Approximate values from a learned model for materials that may not exist (not calculations).

[ML-r2SCAN+U] CsMoO4 (Cmcm): volume scaling exponent of the magnetic moment = 0.05